Estimated by a model fitted to DFT

Within ML-predicted DFT-HSE06, In on Si's site next to a vacancy of C in 4H-SiC (P63mc) is found to have a binding energy of the complex for (In_Si–Va_C)⁻¹ from In_Si⁻¹ + Va_C⁰ (positive means attraction) of 1.88 eV. A Nb dopant on an Al site next to a Br dopant on a N site in wurtzite AlN (P6₃mc, hexagonal) was studied in ML-predicted DFT-HSE06, where its binding energy of the complex for (Br_N–Nb_Al)⁰ from Br_N⁰ + Nb_Al⁰ (positive means attraction) equals 1.45 eV. Na on Y's site next to interstitial N in cubic Y2O3 (Ia-3) was studied in estimated DFT-HSE06, where its binding energy of the complex for (Na_Y–Nᵢ)⁻⁵ from Na_Y⁻² + Nᵢ⁻³ (positive means attraction) equals -1.55 eV. A N dopant on a S site next to an Ag dopant on a Zn site in zinc-blende ZnS was studied in ML-DFT-HSE06, where its binding energy of the complex for (Ag_Zn–N_S)⁻² from Ag_Zn⁻¹ + N_S⁻¹ (positive means attraction) equals -0.38 eV. An interstitial H atom next to a Be dopant on a Ti site in anatase TiO₂ (I4₁/amd, tetragonal) was studied in ML-estimated DFT-HSE06, where its binding energy of the complex for (Be_Ti–Hᵢ)⁺² from Be_Ti⁺¹ + Hᵢ⁺¹ (positive means attraction) equals 0.48 eV. Within surrogate DFT-HSE06, a Ge interstitial next to an interstitial Co atom in alpha-quartz GeO₂ is found to have a binding energy of the complex for (Coᵢ–Geᵢ)⁺¹ from Coᵢ⁺¹ + Geᵢ⁰ (positive means attraction) of 1.14 eV. A Te dopant on an As site next to a Hf dopant on a Ga site in ZB GaAs was studied in estimated DFT-HSE06, where its binding energy of the complex for neutral defects (positive means attraction) equals -0.08 eV. An interstitial F atom next to a Zn dopant on a Be site in wurtzite BeO (P6₃mc, hexagonal) was studied in ML-predicted DFT-HSE06, where its binding energy of the complex for Fermi level at the valence band maximum (positive means attraction) equals -0.51 eV.